* SrY2O4 (Pnma): ML-r2SCAN+rVV10 and r2SCAN m* (hole polaron) 8 mₑ
* RbErCdTe3 (Cmcm): ML-r2SCAN+rVV10 and r2SCAN m* (hole polaron) 0.6 mₑ
* SrAg2SiO4 (I222): ML-r2SCAN m* (hole polaron) 1.9 mₑ
* rhombohedral RbNdTeSe (R-3m): ML-r2SCAN+rVV10 and r2SCAN m* (hole polaron) 1.0 mₑ
* orthorhombic BaCaMgSbAs (Cmc2_1): ML-r2SCAN+rVV10 and r2SCAN m* (hole polaron) 0.5 mₑ
* monoclinic PScTeS (P2_1/c): ML-r2SCAN m* (hole polaron) 0.5 mₑ
* tetragonal Mg4SnO5 (I4/m): ML-r2SCAN m* (hole polaron) 1.9 mₑ
* trigonal Mg3ZnTe4 (P3m1): ML-r2SCAN+rVV10 and r2SCAN m* (hole polaron) 1.3 mₑ